Surrogate-model predictions

ML-r2SCAN+rVV10 run on IrSi(010) (Pnma) on Fe2B(101) (I4/mcm) finished: work of separation = 3.82 J/m²
ML-r2SCAN+rVV10 run on Ir2P(100) (Fm-3m) on Mo2B(101) (I4/mcm) finished: work of separation = 5.9 J/m²